Values estimated by a neural network for real and hypothetical materials

ML-DFT-r2SCAN run on K₂NiH₂PbF₁₀ (C2) finished: CBM effective mass = 1.83 m₀
ML-DFT-r2SCAN run on HgMg2S3 (Fdd2) finished: CBM effective mass = 0.259 m₀
ML-r2SCAN+rVV10 run on In₂UCl₄F₂ (I4̄) finished: CBM effective mass = 24.7 m₀
ML-r2SCAN+rVV10 run on Ta₂Mo₃O₁₄ (R3̄m) finished: CBM effective mass = 0.93 m₀
ML-r2SCAN+rVV10 run on EuBr2 (Pbca) finished: CBM effective mass = 0.52 m₀
ML-r2SCAN+U run on TlNi₂GeVO₇ (R3̄) finished: CBM effective mass = 5.4 m₀
ML-DFT-r2SCAN run on Li₂BaPu₃S₁₂ (P1̄) finished: CBM effective mass = 15.4 m₀
ML-DFT-r2SCAN run on Li₂NpSe₃ (Cmmm) finished: CBM effective mass = 7.7 m₀
ML-DFT-r2SCAN run on CsBC4N4 (I41/a) finished: CBM effective mass = 11.2 m₀
ML-DFT-r2SCAN run on Zn16Si7CO32 (Cm) finished: CBM effective mass = 0.45 m₀
ML-DFT-r2SCAN run on RaMg(CO₃)₂ (R3̄) finished: CBM effective mass = 0.95 m₀
ML-r2SCAN+rVV10 run on TlTaOI₂Cl₂ (C2) finished: CBM effective mass = 0.98 m₀
ML-r2SCAN+rVV10 run on AgCeTeS (R3m) finished: CBM effective mass = 17.6 m₀
ML-DFT-r2SCAN run on Gd₃Nb₃Sn₂Ge₄O₂₄ (I4/mmm) finished: CBM effective mass = 1.95 m₀
ML-DFT-r2SCAN run on sodium europium molybdate (I4̄) finished: CBM effective mass = 28 m₀
ML-DFT-r2SCAN run on HLi₂BO₃ (P2₁/c) finished: CBM effective mass = 0.67 m₀
ML-r2SCAN+rVV10 run on RbCdAuSe₂ (Cmme) finished: CBM effective mass = 0.37 m₀
ML-DFT-r2SCAN run on Tl₂SrCr₂O₈ (R3̄m) finished: CBM effective mass = 3.1 m₀
ML-DFT-r2SCAN run on Be₅P₄O₁₅ (P3̄c1) finished: CBM effective mass = 0.58 m₀
ML-r2SCAN+rVV10 run on RbTa₂Tl₃Cl₁₂ (P2₁/c) finished: CBM effective mass = 7.7 m₀
ML-r2SCAN+rVV10 run on Ag₂CuAsS₄ (I4̄) finished: CBM effective mass = 0.151 m₀
ML-DFT-r2SCAN run on RbCa₂₃BiZr₃O₃₂ (Cm) finished: CBM effective mass = 0.98 m₀
ML-r2SCAN+U+rVV10 run on Cs2U3Tl4I8Br10 (P1) finished: CBM effective mass = 16.1 m₀
ML-r2SCAN+rVV10 run on N₁₄H₁₀O₄S₂ (C2/c) finished: CBM effective mass = 4.8 m₀
ML-r2SCAN+rVV10 run on Fr4UReO8 (P21/m) finished: CBM effective mass = 6.0 m₀
ML-DFT-r2SCAN run on CuNiPtO4 (I-4) finished: CBM effective mass = 4.5 m₀
ML-r2SCAN, without spin-orbit coupling, over all directions run on Zn₂InBiO₂N₂ (Pmn2₁) finished: CBM effective mass = 0.37 m₀
ML-r2SCAN+U run on NaTl₂CrF₆ (Fm3̄m) finished: CBM effective mass = 0.86 m₀
ML-DFT-r2SCAN run on SrSbO₃ (R3) finished: CBM effective mass = 1.65 m₀
ML-DFT-r2SCAN run on SrLiAgO₂ (I4₁/amd) finished: CBM effective mass = 0.66 m₀
ML-DFT-r2SCAN run on LaPuLi₂Se₂O₂ (P4mm) finished: CBM effective mass = 11.5 m₀
ML-r2SCAN+U run on Ca3YCoO6 (R-3c) finished: CBM effective mass = 7.5 m₀